Estimated by a model fitted to DFT

compound & symmetry & system & theory & result \\
\hline
GaAs & - & $\mathrm{Sr_{Ga}}$–$\mathrm{K_{i}}$ center & ML-predicted hybrid DFT (HSE06) & pair binding energy for neutral pair from neutral constituents (isolated defects minus complex) 1.74 eV \\
diamond cubic Si & Fd-3m & O on Si's site next to interstitial Fe & estimated hybrid DFT (HSE06) & pair binding energy for $\mathrm{O_{Si}}^{×}$ + $\mathrm{Fe_{i}}^{×}$ -> ($\mathrm{O_{Si}}$-$\mathrm{Fe_{i}}$)$^{×}$ (isolated defects minus complex) 1.6 eV \\
monoclinic HfO$_2$ & - & $\mathrm{P_{Hf}}$–$\mathrm{S_{O}}$ center & ML-hybrid DFT (HSE06) & pair binding energy for $\mathrm{P_{Hf}}^{•}$ + $\mathrm{S_{O}}^{••}$ -> ($\mathrm{P_{Hf}}$-$\mathrm{S_{O}}$)$^{•••}$ (isolated defects minus complex) 1.39 eV \\
monoclinic Ga$_2$O$_3$ & - & $\mathrm{Si_{Ga}}$–$\mathrm{Ni_{i}}$ center & ML-estimated hybrid DFT (HSE06) & pair binding energy for neutral pair from neutral constituents (isolated defects minus complex) 0.02 eV \\
baddeleyite (ZrO$_2$) & - & $\mathrm{C_{Zr}}$–$\mathrm{Cl_{O}}$ center & estimated hybrid DFT (HSE06) & pair binding energy for $\mathrm{C_{Zr}}^{••}$ + $\mathrm{Cl_{O}}^{•••}$ -> ($\mathrm{C_{Zr}}$-$\mathrm{Cl_{O}}$)$^{•••••}$ (isolated defects minus complex) 1.92 eV \\
4H-SiC & P6$_3$mc & $\mathrm{Pd_{Si}}$–$\mathrm{Pt_{C}}$ center & ML-estimated hybrid DFT (HSE06) & pair binding energy for E$_F$ = E$_v$ + E$_g$/2 (isolated defects minus complex) 2.3 eV \\
β-Si3N4 & P63/m & Sc on Si's site next to interstitial vanadium (V, which isn't a vacancy) & surrogate hybrid DFT (HSE06) & pair binding energy for $\mathrm{Sc_{Si}}$′ + $\mathrm{vanadium_{i}}$′ -> ($\mathrm{Sc_{Si}}$-$\mathrm{vanadium_{i}}$)′′ (isolated defects minus complex) 0.13 eV \\
wurtzite AlN & P63mc & Zn on Al's site next to interstitial Cr & ML-hybrid DFT (HSE06) & pair binding energy for $\mathrm{Zn_{Al}}$′ + $\mathrm{Cr_{i}}^{×}$ -> ($\mathrm{Zn_{Al}}$-$\mathrm{Cr_{i}}$)′ (isolated defects minus complex) 0.4 eV \\
CdTe & - & $\mathrm{F_{Te}}$–$\mathrm{Te_{i}}$ center & ML-estimated hybrid DFT (HSE06) & pair binding energy for E$_F$ = E$_v$ + E$_g$/2 (isolated defects minus complex) 0.88 eV \\
GaN & - & $\mathrm{Be_{Ga}}$–$\mathrm{Y_{Ga}}$ center & ML-estimated hybrid DFT (HSE06) & pair binding energy for $\mathrm{Be_{Ga}}^{×}$ + $\mathrm{Y_{Ga}}^{×}$ -> ($\mathrm{Be_{Ga}}$-$\mathrm{Y_{Ga}}$)$^{×}$ (isolated defects minus complex) 0.36 eV \\
bixbyite In$_2$O$_3$ & Ia$\bar{3}$ & $\mathrm{F_{O}}$–$\mathrm{P_{In}}$ center & ML-hybrid DFT (HSE06) & pair binding energy for $\mathrm{F_{O}}^{•}$ + $\mathrm{P_{In}}^{••}$ -> ($\mathrm{F_{O}}$-$\mathrm{P_{In}}$)$^{•••}$ (isolated defects minus complex) -0.06 eV \\
ZnO & - & $\mathrm{Cu_{Zn}}$–$\mathrm{Ge_{Zn}}$ center & ML-hybrid DFT (HSE06) & pair binding energy for p-type limit, E$_F$ = E$_v$ (isolated defects minus complex) 0.01 eV \\
Ge & - & $\mathrm{Cr_{Ge}}$–$\mathrm{Na_{i}}$ center & estimated hybrid DFT (HSE06) & pair binding energy for $\mathrm{Cr_{Ge}}^{×}$ + $\mathrm{Na_{i}}^{•}$ -> ($\mathrm{Cr_{Ge}}$-$\mathrm{Na_{i}}$)$^{•}$ (isolated defects minus complex) 0.19 eV \\
monoclinic HfZrO$_4$ & Pc & $\mathrm{Sr_{Zr}}$–$\mathrm{Va_{Hf}}$ center, an ordered alloy & estimated hybrid DFT (HSE06) & pair binding energy for $\mathrm{Sr_{Zr}}^{×}$ + $\mathrm{Va_{Hf}}^{×}$ -> ($\mathrm{Sr_{Zr}}$-$\mathrm{Va_{Hf}}$)$^{×}$ (isolated defects minus complex) 1.84 eV \\
sapphire (Al$_2$O$_3$) & - & $\mathrm{C_{O}}$–$\mathrm{Cu_{i}}$ center & ML-hybrid DFT (HSE06) & pair binding energy for n-type limit, E$_F$ = E$_c$ (isolated defects minus complex) 0.75 eV \\
α-quartz SiO$_2$ & - & $\mathrm{Ag_{Si}}$–$\mathrm{Hf_{Si}}$ center & ML-hybrid DFT (HSE06) & pair binding energy for $\mathrm{Ag_{Si}}$′′ + $\mathrm{Hf_{Si}}^{×}$ -> ($\mathrm{Ag_{Si}}$-$\mathrm{Hf_{Si}}$)′′ (isolated defects minus complex) 0.42 eV \\
MgO & Fm-3m & C on Mg's site next to interstitial H & ML-estimated hybrid DFT (HSE06) & pair binding energy for $\mathrm{C_{Mg}}$′′ + $\mathrm{H_{i}}$′ -> ($\mathrm{C_{Mg}}$-$\mathrm{H_{i}}$)′′′ (isolated defects minus complex) 3.2 eV \\
monoclinic InGaZnO$_4$ & P2/m & $\mathrm{Sb_{In}}$–$\mathrm{Sn_{In}}$ center, an ordered alloy & estimated hybrid DFT (HSE06) & pair binding energy for n-type limit, E$_F$ = E$_c$ (isolated defects minus complex) -0.68 eV \\
zinc-blende GaP & F-43m & Ba on Ga's site next to C on P's site & estimated hybrid DFT (HSE06) & pair binding energy for neutral pair from neutral constituents (isolated defects minus complex) 1.23 eV \\
C & Fd-3m & Mg on C's site next to Ti on C's site & surrogate hybrid DFT (HSE06) & pair binding energy for $\mathrm{Mg_{C}}^{×}$ + $\mathrm{Ti_{C}}^{×}$ -> ($\mathrm{Mg_{C}}$-$\mathrm{Ti_{C}}$)$^{×}$ (isolated defects minus complex) 4.54 eV \\
zircon-type HfSiO$_4$ & - & $\mathrm{C_{O}}$–$\mathrm{Ge_{Si}}$ center & ML-predicted hybrid DFT (HSE06) & pair binding energy for $\mathrm{C_{O}}^{••••••}$ + $\mathrm{Ge_{Si}}^{×}$ -> ($\mathrm{C_{O}}$-$\mathrm{Ge_{Si}}$)$^{••••••}$ (isolated defects minus complex) 0.28 eV \\